crystalline Sc<sub>3</sub>TaN<sub>4</sub>/amorphous HfSiO<sub>4</sub>
functional: ML-DFT-r2SCAN
remark: a learned potential made the glass
ideal work of separation with unrelaxed surfaces: 1.38 J/m^2

Cd<sub>3</sub>Ag/amorphous Al<sub>2</sub>O<sub>3</sub>
functional: ML-DFT-r2SCAN
remark: a learned potential made the glass
ideal work of separation with unrelaxed surfaces: 0.51 J/m^2

LuMo/amorphous HfO<sub>2</sub>
functional: ML-DFT-r2SCAN
remark: a learned potential made the glass
ideal work of separation with unrelaxed surfaces: 3.59 J/m^2

Zr<sub>3</sub>Ga/amorphous HfO<sub>2</sub>, with 2 O/nm² at the interface
functional: ML-DFT-r2SCAN
remark: a learned potential made the glass
ideal work of separation with unrelaxed surfaces: 3.60 J/m^2

largely disordered AlBa/amorphous Al<sub>2</sub>O<sub>3</sub>, with 7 O/nm² at the interface
functional: ML-DFT-r2SCAN
remark: a learned potential made the glass
ideal work of separation with unrelaxed surfaces: 2.26 J/m^2

CaTi/amorphous ZrO<sub>2</sub>
functional: ML-DFT-r2SCAN
remark: a learned potential made the glass
ideal work of separation with unrelaxed surfaces: 3.72 J/m^2

TiV/amorphous HfO<sub>2</sub>, with 4.5 O/nm² at the interface
functional: ML-DFT-r2SCAN
remark: a learned potential made the glass
ideal work of separation with unrelaxed surfaces: 3.66 J/m^2

largely disordered PbZn/amorphous HfO<sub>2</sub>
functional: ML-DFT-r2SCAN
remark: a learned potential made the glass
ideal work of separation with unrelaxed surfaces: 0.49 J/m^2

Pt<sub>3</sub>Ni/amorphous Al<sub>2</sub>O<sub>3</sub>, with 7 O/nm² at the interface
functional: ML-DFT-r2SCAN
remark: a learned potential made the glass
ideal work of separation with unrelaxed surfaces: 1.71 J/m^2

largely disordered Mg/amorphous Al<sub>2</sub>O<sub>3</sub>, with 7 O/nm² at the interface
functional: ML-DFT-r2SCAN
remark: a learned potential made the glass
ideal work of separation with unrelaxed surfaces: 2.93 J/m^2

Ta<sub>3</sub>Pt/amorphous SiO<sub>2</sub>
functional: ML-DFT-r2SCAN
remark: a learned potential made the glass
ideal work of separation with unrelaxed surfaces: 2.05 J/m^2

crystalline MoW/amorphous HfSiO<sub>4</sub>
functional: ML-DFT-r2SCAN
remark: a learned potential made the glass
ideal work of separation with unrelaxed surfaces: 1.66 J/m^2

crystalline Au<sub>3</sub>Ni/amorphous Al<sub>2</sub>O<sub>3</sub>, with 2 O/nm² at the interface
functional: ML-DFT-r2SCAN
remark: a learned potential made the glass
ideal work of separation with unrelaxed surfaces: 1.41 J/m^2

Cu<sub>3</sub>Pb/amorphous SiO<sub>2</sub>
functional: ML-DFT-r2SCAN
remark: a learned potential made the glass
ideal work of separation with unrelaxed surfaces: 0.05 J/m^2

crystalline ZrN/amorphous ZrO<sub>2</sub>
functional: ML-DFT-r2SCAN
remark: a learned potential made the glass
ideal work of separation with unrelaxed surfaces: 2.61 J/m^2

Ti<sub>3</sub>Ca/amorphous HfO<sub>2</sub>
functional: ML-DFT-r2SCAN
remark: a learned potential made the glass
ideal work of separation with unrelaxed surfaces: 3.22 J/m^2

Ir<sub>3</sub>Ru/amorphous ZrO<sub>2</sub>
functional: ML-DFT-r2SCAN
remark: a learned potential made the glass
ideal work of separation with unrelaxed surfaces: 2.03 J/m^2

Ti3Al on amorphous Al2O3 with 2 O/nm² between them
functional: ML-DFT-r2SCAN
remark: a learned potential made the glass
ideal work of separation with unrelaxed surfaces: 2.95 J/m^2

crystalline MgZr/amorphous HfSiO<sub>4</sub>
functional: ML-DFT-r2SCAN
remark: a learned potential made the glass
ideal work of separation with unrelaxed surfaces: 2.30 J/m^2

Si<sub>3</sub>Ca/amorphous HfSiO<sub>4</sub>, with 7 O/nm² at the interface
functional: ML-DFT-r2SCAN
remark: a learned potential made the glass
ideal work of separation with unrelaxed surfaces: 2.03 J/m^2

HfIn/amorphous ZrO<sub>2</sub>
functional: ML-DFT-r2SCAN
remark: a learned potential made the glass
ideal work of separation with unrelaxed surfaces: 2.09 J/m^2

crystalline Ti<sub>3</sub>Hf/amorphous Al<sub>2</sub>O<sub>3</sub>, with 4.5 O/nm² at the interface
functional: ML-DFT-r2SCAN
remark: a learned potential made the glass
ideal work of separation with unrelaxed surfaces: 2.99 J/m^2

Ni<sub>3</sub>Zr/amorphous Al<sub>2</sub>O<sub>3</sub>, with 2 O/nm² at the interface
functional: ML-DFT-r2SCAN
remark: a learned potential made the glass
ideal work of separation with unrelaxed surfaces: 2.78 J/m^2

Hf3Nb on amorphous HfSiO4
functional: ML-DFT-r2SCAN
remark: a learned potential made the glass
ideal work of separation with unrelaxed surfaces: 3.02 J/m^2

largely disordered Ru<sub>3</sub>Ni/amorphous ZrO<sub>2</sub>
functional: ML-DFT-r2SCAN
remark: a learned potential made the glass
ideal work of separation with unrelaxed surfaces: 1.91 J/m^2

largely disordered Hf/amorphous SiO<sub>2</sub>
functional: ML-DFT-r2SCAN
remark: a learned potential made the glass
ideal work of separation with unrelaxed surfaces: 3.58 J/m^2

largely disordered Pb<sub>3</sub>Ru/amorphous ZrO<sub>2</sub>, with 7 O/nm² at the interface
functional: ML-DFT-r2SCAN
remark: a learned potential made the glass
ideal work of separation with unrelaxed surfaces: 2.27 J/m^2

crystalline Os<sub>3</sub>Tc/amorphous HfO<sub>2</sub>, with 2 O/nm² at the interface
functional: ML-DFT-r2SCAN
remark: a learned potential made the glass
ideal work of separation with unrelaxed surfaces: 1.87 J/m^2

La3Tl on amorphous Al2O3
functional: ML-DFT-r2SCAN
remark: a learned potential made the glass
ideal work of separation with unrelaxed surfaces: 2.83 J/m^2

crystalline TaZrC<sub>2</sub>/amorphous ZrO<sub>2</sub>, with 4.5 O/nm² at the interface
functional: ML-DFT-r2SCAN
remark: a learned potential made the glass
ideal work of separation with unrelaxed surfaces: 3.70 J/m^2

Zr<sub>3</sub>Sr/amorphous ZrO<sub>2</sub>
functional: ML-DFT-r2SCAN
remark: a learned potential made the glass
ideal work of separation with unrelaxed surfaces: 3.17 J/m^2

Ru<sub>3</sub>Mg/amorphous ZrO<sub>2</sub>
functional: ML-DFT-r2SCAN
remark: a learned potential made the glass
ideal work of separation with unrelaxed surfaces: 2.64 J/m^2